A fitted model's guesses for materials that may not exist:

bilayer Sr2Ga2Te5 was studied in ML-r²SCAN+rVV10 (remark: this method failed a lab check), where its energy per unit area required to separate the layers equals 0.267 J m⁻². Within ML-r²SCAN, the YIr–InAlAs₂ (001) interface is found to have a specific interfacial energy of -0.26 J m⁻². The (231) surface of AlZn4 (space group I4/m) was studied in ML-r²SCAN, where its surface formation energy equals 0.77 J m⁻². Within ML-r²SCAN with HSE06 band edges, the V₂AlC–AlAs (001) interface (remark: this method failed a lab check) is found to have an n-type Schottky barrier of 0.74 eV. the (101̄0) Zr₅Ba₃Si surface (space group P6₃/mcm) was studied in ML-r²SCAN, where its E_vac − E_F equals 2.41 eV. Within ML-r²SCAN+rVV10, AgGaS₂ (space group I4̄2d) (remark: without LO-TO splitting) is found to have a top zone-centre optical mode of 367 cm^-1. Within ML-r²SCAN, Tc solute in Al at 550 K is found to have an intergranular segregation free energy of -0.28 eV. Within ML-r²SCAN+rVV10, Fm-3m NbC(100) on R-3m KLaO2(0001) (remark: this method failed a lab check) is found to have a work per unit area to separate the interface into two free surfaces of 0.30 J m⁻². Within ML-r²SCAN+rVV10 with HSE06 band edges, In(101) on PbWO4(001) (scheelite structure) is found to have an n-type Schottky barrier of 0.95 eV. the (110) Sr₂PdTiO₆ surface (space group I4/m) was studied in ML-RPBE, where its DFT (RPBE) adsorption energy for H* equals -1.26 eV. the (110) HfRh₄Au₄ surface (space group I4/mmm) was studied in ML-RPBE, where its E_vac − E_F equals 4.80 eV. Within ML-r²SCAN+rVV10 with HSE06 band edges, Pm-3m HoTl(110) on Pnma MoO3(100) (remark: this method failed a lab check; 4f levels left out) is found to have an n-type Schottky barrier of 0.18 eV.